Compound	Space group	Method	Static dielectric constant
Hf2PoF6	Pbcm, no. 57	ML-HSE06 hybrid DFT	10.0
Ba2Ca2MnSbSe	I4mm, no. 107	ML-r2SCAN and r2SCAN+rVV10	19.9
CaV2O(AsO4)2	Pnma, no. 62	ML-r2SCAN+U and HSE06	11.6
Ba2ScSbO6	Pccn, no. 56	ML-r2SCAN meta-GGA	20.8
BaErLiS3	C2/m, no. 12	ML-r2SCAN meta-GGA	14.7
YGaTeO6	P-31c, no. 163	ML-r2SCAN meta-GGA	12.3
ZnSnN2	P-4m2, no. 115	ML-r2SCAN meta-GGA	13.6
Ca2LaSc3HfSn2O14	C2	ML-HSE06 hybrid DFT	23.4
Sr4GeTe5	I4	ML-r2SCAN and r2SCAN+rVV10	26.4
Cs3Rb3B2N4	C2/c, no. 15	ML-r2SCAN and r2SCAN+rVV10	9.5
LiNb3O8	Pm-3m, no. 221	ML-HSE06 hybrid DFT	88
Mg2GeO4	P-3m1, no. 164	ML-r2SCAN and r2SCAN+rVV10	7.6
Sc2CdNiF10	C2/c, no. 15	ML-r2SCAN+U and HSE06	7.2
CaB2O4(I)	-	ML-r2SCAN+rVV10	7.2
Th(SeO3)2	P2_1/c, no. 14	ML-r2SCAN meta-GGA	12.3
Sr3LaCoMoO8	P1, no. 1	ML-r2SCAN+U and HSE06	24.1